Approximate values: calculated results with some random noise added.

The approximate r²SCAN lowest energy found at a separation of 4.45 Å relative to the nearest-neighbor pair (charge state +2) for F on O's site next to F on O's site in rutile TiO2 (P42/mnm) (remark: sensitive to the host's soft mode) is about -0.19 eV.
The approximate r²SCAN functional places the lowest energy found at a separation of 4.34 Å relative to the nearest-neighbor pair (charge state +2) for the Ga_{In}–V_{O} complex in cubic diindium trioxide at about 0.5 eV.
The approximate r²SCAN lowest energy found at a separation of 3.61 Å relative to the nearest-neighbor pair (charge state -1) for the F_{O}–Sr_{Zr} complex in monoclinic zirconium(IV) oxide is about 0.63 eV.
Note that the approximate r²SCAN lowest energy found at a separation of 3.92 Å relative to the nearest-neighbor pair (charge state +1) for the In_{Hf}–V_{O} complex in baddeleyite-type hafnium(IV) oxide is about 0.6 eV.
The predicted lowest energy found at a separation of 3.15 Å relative to the nearest-neighbor pair (charge state +1) for the P_{C}–Ti_{Si} complex in 4H-carborundum (#186), using approximate r²SCAN, is 0.12 eV.
Modelling C on N's site next to Sn on Ga's site in wurtzite GaN (P63mc) with approximate r²SCAN, one finds that the lowest energy found at a separation of 4.54 Å relative to the nearest-neighbor pair (charge state 0) is about 0.8 eV.
With approximate r²SCAN, the lowest energy found at a separation of 3.74 Å relative to the nearest-neighbor pair (charge state -3) for the As_{N}–V_{Ga} complex in wurtzite gallium mononitride (#186) (remark: As_N–v_Ga can rearrange into a lower defect) is about 1.9 eV.
Question: For the Hf_{Al}–Zr_{Al} complex in alpha-aluminum(III) oxide, what is the lowest energy found at a separation of 3.85 Å relative to the nearest-neighbor pair (charge state +2) in approximate r²SCAN? Answer: about 0.12 eV.
The value we adopt for the approximate r²SCAN lowest energy found at a separation of 4.37 Å relative to the nearest-neighbor pair (charge state +2) of the S_{N}–Zr_{Al} complex in wurtzite aluminium nitride is about -0.11 eV.
For the Al_{Si}–N_{O} complex in hafnium(IV) silicate (#141), the approximate r²SCAN lowest energy found at a separation of 3.3 Å relative to the nearest-neighbor pair (charge state -2) is -0.91 eV.
With exchange and correlation described by approximate r²SCAN, the lowest energy found at a separation of 3.64 Å relative to the nearest-neighbor pair (charge state +1) for the S_{N}–Y_{Al} complex in wurtzite aluminium nitride is about -0.40 eV.
We consider N on O's site next to Ti on Hf's site in HfSiO4 (I41/amd), for which the approximate r²SCAN lowest energy found at a separation of 4.53 Å relative to the nearest-neighbor pair (charge state -1) is about 0.42 eV.
For the lowest energy found at a separation of 3.69 Å relative to the nearest-neighbor pair (charge state 0) of the B_{Si}–F_{O} complex in sinoite (disilicon dinitride oxide), approximate r²SCAN yields 2.26 eV.
For reference, the approximate r²SCAN lowest energy found at a separation of 4.41 Å relative to the nearest-neighbor pair (charge state +1) for the Al_{Ge}–V_{O} complex in rutile germanium(IV) oxide is about 0.17 eV.
Approximate r²SCAN lowest energy found at a separation of 4.5 Å relative to the nearest-neighbor pair (charge state +2) for the Ge_{Ga}–Sn_{Ga} complex in wurtzite gallium mononitride: about -0.3 eV.
Applied to the N_{O}–Zr_{Ga} complex in β-gallium sesquioxide, approximate r²SCAN gives the lowest energy found at a separation of 3.64 Å relative to the nearest-neighbor pair (charge state 0) as about -0.2 eV.
